# Properties predicted by machine learning for possibly hypothetical materials

Q: What does ML-r2SCAN give for orthorhombic Ta₅Ir₃Mn₂ [Imm2]?
A: The elastic shear modulus is 98 GPa.

Q: What does ML-r2SCAN give for tetragonal Cr₄Ho₅ [P4₁2₁2]?
A: The elastic shear modulus is 29.6 GPa.

Task: estimate the ML-r2SCAN result for orthorhombic NiSrSi₂ [Cmcm].
Answer: elastic shear modulus 55 GPa

Task: estimate the ML-r2SCAN result for NbPd2Pt [Pmmn].
Answer: elastic shear modulus 82 GPa

Q: What does ML-r2SCAN give for triclinic CrIn₃Zn₈O₈N₄ [P1]?
A: The elastic shear modulus is 44.9 GPa.

Q: What does ML-r2SCAN give for tetragonal Pt₅Sc₇C₂S₄ [I4/mmm]?
A: The elastic shear modulus is 59 GPa.

Q: What does ML-r²SCAN+rVV10 give for trigonal Mn₅SiSn₃Ge₅ [P3m1]?
A: The elastic shear modulus is 38.4 GPa.

Task: estimate the ML-r2SCAN result for monoclinic AlZnHgTe₃ [Cc].
Answer: elastic shear modulus 18.3 GPa

Q: What does ML-r2SCAN give for monoclinic RuCu₅O₄ [C2/c]?
A: The elastic shear modulus is 18.0 GPa.

Q: What does ML-r²SCAN+rVV10 give for Cu2WTe4 [P-42c]?
A: The elastic shear modulus is 16.2 GPa.

Task: estimate the ML-PBEsol result for cubic MoTiPb₂O₆ [Fm3̄m].
Answer: elastic shear modulus 82 GPa

Q: What does ML-r2SCAN give for rhombohedral Mg₈SrBa₃ [R3m]?
A: The elastic shear modulus is 13.7 GPa.

Q: What does ML-r2SCAN give for trigonal Ga₅Zn₁₂Mg₂Hf₄Ca [P3̄m1]?
A: The elastic shear modulus is 55 GPa.

Q: What does ML-r2SCAN give for monoclinic PdNi₃TiZrNbAs₄ [Pm]?
A: The elastic shear modulus is 67 GPa.

Q: What does ML-r2SCAN give for tetragonal CdY₂BaSe₅ [I4/mcm]?
A: The elastic shear modulus is 27.5 GPa.

Task: estimate the ML-r2SCAN result for LiMgGaF6 [Cc].
Answer: elastic shear modulus 41.7 GPa